# Output of a DFT surrogate for known or invented materials (not first-principles results)

formula; symmetry; functional; ωp [eV]
Sr₃CuVN₃; P6₃/m, no. 176; ML-r²SCAN; 1.65
HfFe₄Rh; F4̄3m, no. 216; ML-r²SCAN; 3.22
Zr₄Sb₂As₄Pd₁₃; P4/mbm, no. 127; ML-r²SCAN; 2.70
BaZrAg2Ir2Au6; Pm; ML-r²SCAN; 3.50
Pt₂AgAu; P4mm, no. 99; ML-r²SCAN; 6.11
Ni2Pd13; P-1; ML-r²SCAN; 4.75
Sc₆MnRu₅; Immm, no. 71; ML-r²SCAN; 4.20
Ca2Sc2Ga2Sn4Au; P4/mmm; ML-r²SCAN; 4.57
NaRh₆Si₄; P6̄m2, no. 187; ML-r²SCAN; 3.26
PtAsSb; P2₁3, no. 198; ML-r²SCAN; 1.48
CeAuCu₃; I4mm, no. 107; ML-r²SCAN; 3.60
Hf₃SiC; Cmcm, no. 63; ML-r²SCAN; 4.02
Ta10La; C2/m; ML-r²SCAN; 3.90
Sc₂FeSn₈; P4/mmm, no. 123; ML-r²SCAN; 3.20
CrPd₃Au₁₂; P4/mmm, no. 123; ML-r²SCAN; 5.82
Y₂Ag₃Au; P4mm, no. 99; ML-r²SCAN; 4.06
La2Pt3AlSi4; P-4m2; ML-r²SCAN; 4.30
Sc2Ru4Pt3; C2/m; ML-r²SCAN; 3.30
Hf₃Ti₂Ga₃; Immm, no. 71; ML-r²SCAN; 2.65
Mn₃AlC; Pm3̄m, no. 221; ML-r²SCAN; 2.72
Fe2Ge6W; P-6m2; ML-r²SCAN; 2.61
LaAu₄Sn₆; I4̄2m, no. 121; ML-r²SCAN; 3.36
Th₉Zr₃In₃₃Au₁₁; R3̄m, no. 166; ML-r²SCAN; 2.51
La₆Ti₃Al₁₁Co₂Pt₈; Cmcm, no. 63; ML-r²SCAN; 2.15